Machine-learning estimates, not calculations

Q: What does estimated r2SCAN+rVV10 give for NiSi (210) with an Al (001) overlayer (remark: this method has passed no lab check, and failed one on pairs that react)?
A: The work of separation W$_{sep}$ is 2.63 J m-2.

Task: estimate the estimated r2SCAN+rVV10 result for BN (0001) (P6$_{3}$/mmc) on BaMg$_{2}$Bi$_{2}$ (0001) (P$\bar{3}$m1).
Answer: work of separation W$_{sep}$ 0.37 J m-2

Task: estimate the estimated r2SCAN+rVV10 result for TaRu (110) (P4/mmm) on Zr$_{2}$Si (101) (I4/mcm).
Answer: work of separation W$_{sep}$ 4.38 J m-2

Q: What does estimated r2SCAN+rVV10 give for RuO$_{2}$ (100) (P4$_{2}$/mnm) on Ti$_{2}$AlN (0001) (P6$_{3}$/mmc)?
A: The work of separation W$_{sep}$ is 6.2 J m-2.

Task: estimate the estimated r2SCAN+rVV10 result for V$_{6}$Si$_{5}$ (011) (Ibam) on Sr$_{3}$GaN$_{3}$ (10$\bar{1}$1) (P6$_{3}$/m) (remark: this method failed a lab check: work of separation).
Answer: work of separation W$_{sep}$ 2.24 J m-2

Task: estimate the estimated r2SCAN+rVV10 result for SmRh (100) (Pm$\bar{3}$m) on KBr (100) (Fm$\bar{3}$m) (remark: this method failed a lab check: work of separation).
Answer: work of separation W$_{sep}$ 0.53 J m-2

Q: What does estimated r2SCAN+rVV10 give for Y$_{2}$C$_{3}$ (110) (I$\bar{4}$3d) on LaCuOS (102) (P4/nmm) (remark: this method failed a lab check: work of separation)?
A: The work of separation W$_{sep}$ is 1.51 J m-2.

Q: What does estimated r2SCAN+rVV10 give for ZnAl$_{2}$Te$_{4}$ (100) (I$\bar{4}$) on UO$_{3}$ (110) (Pm$\bar{3}$m)?
A: The work of separation W$_{sep}$ is 0.76 J m-2.